| crystal | symmetry | case | theory | ionization energy [eV] |
|---|---|---|---|---|
| Ti3V2FeNi3O15 | P-1 | (001) surface, from the bulk band edges | ML-r2SCAN+U | 5.4 |
| C8H11BiO7 | P-1 | (10-1) surface, from the bulk band edges | ML-r2SCAN+rVV10 | 6.2 |
| Sr3Si2As4 | C2/c | (001)-oriented surface, from the bulk band edges | ML-HSE06 | 4.4 |
| Na3NbO4 | P4122 | (110)-oriented surface, from the bulk band edges | ML-r2SCAN | 5.2 |
| MgCrO4 | I41/a | (001)-oriented surface, from the bulk band edges | ML-r2SCAN | 8.2 |
| Ba2NiPtO6 | Pmn21 | (101)-oriented surface, from the bulk band edges | ML-r2SCAN+U | 4.5 |
| Ba2ZrSe4 | P21/m | (010)-oriented surface, from the bulk band edges | ML-r2SCAN+rVV10 | 6.0 |
| Sr2ZnWO6 | R-3 | (11-20)-oriented surface, from the bulk band edges | ML-HSE06 | 7.3 |
| Ti2Mn2VP2O12 | P21 | (101)-oriented surface, from the bulk band edges | ML-HSE06 | 6.6 |
| MnP2F12 | P-1 | (010)-oriented surface, from the bulk band edges | ML-HSE06 | 10.0 |
| CsTlMo3O11 | P63/mmc | (10-10) surface, from the bulk band edges | ML-HSE06 | 9.2 |
| Zn2NF | I41/amd | (100)-oriented surface, from the bulk band edges | ML-r2SCAN | 4.8 |
| Tl2Se3 | C2/c | (100)-oriented surface, from the bulk band edges | ML-r2SCAN+rVV10 | 4.7 |
| AuInS2 | R-3m | (11-20)-oriented surface, from the bulk band edges | ML-r2SCAN+rVV10 | 5.7 |
| Li3LaAs2 | P-3m1 | (01-11)-oriented surface, from the bulk band edges | ML-HSE06 | 3.6 |
| Ga2Te4As2SeS | P213 | (201)-oriented surface, from the bulk band edges | ML-HSE06 | 5.8 |